Surrogate-model predictions

## P63/mmc Al5C3N(0001) on I-42d SiO2(101)
ML-predicted r2SCAN+rVV10 results
work of separation: 1.5 J/m²